Estimates, from a fitted model

For each compound: ML-estimated bulk modulus B [GPa]; ML-estimated highest phonon frequency [cm⁻¹]; ML-estimated thermal conductivity [W/(m K)]
LiZn3(VO3)2 145, 650, 4.4
HgS2 46.2, 450, 1.5
Ag3WO3F3 53, 860, 0.69
Ru0.74Co0.26O2 237, 740, 11
HfInCMo 168, 590, 22
TiFeNi 162, 340, 12
Zr2Co2Ga 132, 270, 12
Ag3AlH6 41.8, 1800, 1.8
Rb0.03Mn0.6Cr0.6Fe0.6Co0.6Ni0.57O4 174, 680, 4.1
WPd2 248, 220, 45
Mn0.23Fe0.77S 65, 380, 4.1
FeInRu2 195, 230, 19
BaSiP2 55, 510, 4.0
Co0.75Rh0.25Te1.77 84, 240, 9
B2Co5Ge 217, 590, 14
CuGa0.9Al0.1Te2 52, 270, 4.6
ScP2 97, 420, 11
Ir0.12Co0.88 204, 270, 79
As6Se 31.6, 260, 5.6
TiFe0.92Ru0.08H1.9 (Cmmm, orthorhombic) 155, 1300, 14
FeB2O4 184, 1200, 8
Zr3NbRh2C2 188, 600, 15
Ru7C3 312, 660, 16
ZrSnS 110, 300, 20
Ta0.5Hf1.5N3 259, 820, 4.9
Mn2TiGa (Fm-3m, cubic) 111, 280, 13
CaB3Rh 163, 950, 19
Mn85Sn15 85, 270, 5.9
GaBr3O9 25.8, 890, 1.9
Sn(FeH)2 (Cmmm) 91, 1200, 9
Re3Sb7 126, 230, 5.6
Mg0.35Nb0.65PbO3 104, 810, 1.4